Estimates for ideal, clean interfaces

Task: estimate the ML-predicted r²SCAN+rVV10 result for cubic Laves phase NdMg$_2$(111)/MgCu2-type ScNi$_2$(111).
Answer: work of separation (WoS) 2.9 J/m²

Q: What does ML-predicted r²SCAN+rVV10 give for hexagonal gallium nitride (10-10)/hexagonal sodium antimonide (10-10)?
A: The work of separation (WoS) is 0.9 J/m².

Task: estimate the ML-predicted r²SCAN+rVV10 result for bcc chromium(100)/monoclinic molybdenum dioxide (100).
Answer: work of separation (WoS) 2.5 J/m²

Task: estimate the ML-predicted r²SCAN+rVV10 result for cubic ruthenium aluminide (110)/cubic Laves phase NdMg$_2$(110).
Answer: work of separation (WoS) 3.1 J/m²

Q: What does ML-predicted r²SCAN+rVV10 give for orthorhombic cobalt monoboride (110)/monoclinic hafnium triselenide (101) (remark: this method failed a lab check: work of separation)?
A: The work of separation (WoS) is 1.8 J/m².

Q: What does ML-predicted r²SCAN+rVV10 give for rhombohedral boron(11-20)/orthorhombic dicalcium silicate (100)?
A: The work of separation (WoS) is 2.9 J/m².

Task: estimate the ML-predicted r²SCAN+rVV10 result for CuAu-I-type platinum manganese (001)/tantalum nitride (11-20) (P-62m).
Answer: work of separation (WoS) 3.4 J/m²

Q: What does ML-predicted r²SCAN+rVV10 give for cubic aluminum phosphide (110)/cubic magnesium aluminate (100)?
A: The work of separation (WoS) is 2.9 J/m².

Task: estimate the ML-predicted r²SCAN+rVV10 result for monoclinic tantalum triselenide (001)/cubic thorium dioxide (111) (remark: this method failed a lab check: work of separation).
Answer: work of separation (WoS) 0.5 J/m²

Q: What does ML-predicted r²SCAN+rVV10 give for β-DyH$_2$(111)/cubic yttrium hexaboride (111)?
A: The work of separation (WoS) is 1.7 J/m².

Task: estimate the ML-predicted r²SCAN+rVV10 result for ζ-Fe2N-type ditungsten carbide (101)/trigonal barium zincate (10-10) (remark: this method failed a lab check: work of separation).
Answer: work of separation (WoS) 3.3 J/m²

Task: estimate the ML-predicted r²SCAN+rVV10 result for the yttrium(0001)/N-terminated ε-Fe2N-type ditantalum nitride (0001) interface (remark: this method has passed no lab check, and failed one on pairs that react).
Answer: interfacial cleavage energy 3.9 J/m²

Q: What does ML-predicted r²SCAN+rVV10 give for Pm-3m LaPd3(110) on Pnma LaYO3(110) (remark: this method failed a lab check: work of separation)?
A: The work of separation (WoS) is 1.4 J/m².

Task: estimate the ML-predicted r²SCAN+rVV10 result for the calcium(001)/rock salt-type potassium chloride (110) interface (remark: this method failed a lab check: a work of adhesion's change between two substrates).
Answer: interfacial cleavage energy 0.5 J/m²

Task: estimate the ML-predicted r²SCAN+rVV10 result for monoclinic Cu$_6$Sn$_5$(100)/monoclinic zirconium tritelluride (001).
Answer: work of separation (WoS) 0.7 J/m²

Task: estimate the ML-predicted r²SCAN+rVV10 result for 3C-Ag(100)/cubic SrHg(111).
Answer: work of separation (WoS) 1.6 J/m²

Q: What does ML-predicted r²SCAN+rVV10 give for the iron(110)/B-type pentoxide-type tantalum pentoxide (110) interface (remark: this method failed a lab check: a work of adhesion's change between two substrates)?
A: The interfacial cleavage energy is 1.4 J/m².

Q: What does ML-predicted r²SCAN+rVV10 give for cubic sodium fluoride (100)/orthorhombic YCuS$_2$(100)?
A: The work of separation (WoS) is 0.5 J/m².

Task: estimate the ML-predicted r²SCAN+rVV10 result for hexagonal hafnium diboride (0001)/orthorhombic calcium sulfate (001) (remark: this method failed a lab check: work of separation).
Answer: work of separation (WoS) 0.9 J/m²

Task: estimate the ML-predicted r²SCAN+rVV10 result for orthorhombic Nb$_5$B$_6$(010)/α-Co$_2$Si(101).
Answer: work of separation (WoS) 5.2 J/m²

Q: What does ML-predicted r²SCAN+rVV10 give for the barium(110)/olivine-type beryllium aluminate (101) interface (remark: this method failed a lab check: a work of adhesion's change between two substrates)?
A: The interfacial cleavage energy is 1.2 J/m².

Q: What does ML-predicted r²SCAN+rVV10 give for orthorhombic Hf$_3$AlN(010)/cubic ZrRu(110)?
A: The work of separation (WoS) is 4.7 J/m².

Q: What does ML-predicted r²SCAN+rVV10 give for orthorhombic dicesium trisulfide (110)/cubic cadmium fluoride (111)?
A: The work of separation (WoS) is 0.4 J/m².

Task: estimate the ML-predicted r²SCAN+rVV10 result for trigonal tantalum hemicarbide (0001)/hexagonal cadmium sulfide (10-10) (remark: this method failed a lab check: work of separation).
Answer: work of separation (WoS) 2.3 J/m²

Q: What does ML-predicted r²SCAN+rVV10 give for cubic sodium bromide (100)/wurtz-stannite Cu$_2$MgSiSe$_4$(010)?
A: The work of separation (WoS) is 0.2 J/m².

Task: estimate the ML-predicted r²SCAN+rVV10 result for hexagonal hafnium(10-11)/hexagonal indium nitride (10-10) (remark: this method failed a lab check: work of separation).
Answer: work of separation (WoS) 3.9 J/m²

Task: estimate the ML-predicted r²SCAN+rVV10 result for cubic Nb$_3$Al$_2$C(100)/tetragonal Pd$_4$Se(001).
Answer: work of separation (WoS) 4.7 J/m²

Q: What does ML-predicted r²SCAN+rVV10 give for tetragonal calcium peroxide (001)/monoclinic bismuth scandate (010)?
A: The work of separation (WoS) is 0.6 J/m².

Task: estimate the ML-predicted r²SCAN+rVV10 result for rhombohedral PdCoO$_2$(01-12)/tetragonal copper aluminum diselenide (101) (remark: this method failed a lab check: work of separation).
Answer: work of separation (WoS) 1.4 J/m²

Q: What does ML-predicted r²SCAN+rVV10 give for hexagonal tantalum diboride (0001)/orthorhombic dicesium trisulfide (010) (remark: this method failed a lab check: work of separation)?
A: The work of separation (WoS) is 0.5 J/m².

Q: What does ML-predicted r²SCAN+rVV10 give for tetragonal AlInAs$_2$(100) [zincblende (110)]/rhombohedral barium hexafluorotitanate (01-12)?
A: The work of separation (WoS) is 0.6 J/m².

Task: estimate the ML-predicted r²SCAN+rVV10 result for F-43m CdTe(110) on Fm-3m CsH(100).
Answer: work of separation (WoS) 0.2 J/m²